amorphous indium(III) oxide | ML-r²SCAN (remark: a learned potential made the glass) | static dielectric constant 16.0
amorphous Te-S-Ge (37 at.% S and 18 at.% Ge, balance Te) | ML-r²SCAN+rVV10 (remark: a learned potential made the glass) | formation energy -0.07 eV/atom
MgCd<sub>2</sub>S<sub>3</sub> in Imm2, O<sub>S</sub> | ML-r²SCAN with HSE06 band edges (remark: further charges may be stable) | transition level above valence band (0/-1) 3.22 eV
Na2Ca3S4O13 in Pnma, neutral O vacancy, O-rich | ML-r²SCAN | formation energy 3.23 eV
MnMoO4 in Imma, (001) surface | ML-r²SCAN+U+rVV10 | surface energy 0.48 J/m²
amorphous In-S-P-Sb (12 at.% S, 7 at.% P and 4 at.% Sb, balance In) | ML-r²SCAN (remark: a learned potential made the glass) | static dielectric constant 27.7
Ta<sub>4</sub>ON<sub>3</sub>(010) surface in Fmm2 | ML-r²SCAN | surface energy 2.57 J/m²
ordered LiIn<sub>0.5</sub>Ga<sub>0.5</sub>Te<sub>2</sub> in P2<sub>1</sub>, temperature: 300 | ML-r²SCAN | mean lattice thermal conductivity with one isotope of each element at 300 K by the Boltzmann equation in r2SCAN 3.4 W/(m K)